Machine-learning estimates, not calculations

Si3N4(10-10) [P63/m] covered by Bi2Al4O9(010) [Pbam]; ML-estimated r2SCAN+rVV10; interface separation energy: 2.6 J/m^2
CaO(100) [Fm-3m] covered by Ru(10-11) [P63/mmc]; ML-estimated r2SCAN+rVV10 (remark: this method failed a lab check: work of separation); interface separation energy: 1.1 J/m^2
Fm-3m HfB12(111) on Fd-3m YRh2(111); ML-estimated r2SCAN+rVV10; interface separation energy: 5.6 J/m^2
Be(0001) [P63/mmc] covered by RuO2(110) [P42/mnm]; ML-estimated r2SCAN+rVV10; interface separation energy: 3.4 J/m^2
R-3c Ni3C(01-12) on Fm-3m SrCl2(110); ML-estimated r2SCAN+rVV10 (remark: this method failed a lab check: work of separation); interface separation energy: 0.9 J/m^2
Ga2Te5(121) [I4/m] covered by FeRh(100) [Pm-3m]; ML-estimated r2SCAN+rVV10 (remark: this method failed a lab check: work of separation); interface separation energy: 2.4 J/m^2
YRh2(110) [Fd-3m] covered by RuAl(110) [Pm-3m]; ML-estimated r2SCAN+rVV10; interface separation energy: 4 J/m^2
KBrO3(11-20) [R3m] covered by Ho2O2Se(01-11) [P-3m1]; ML-estimated r2SCAN+rVV10; interface separation energy: 0.7 J/m^2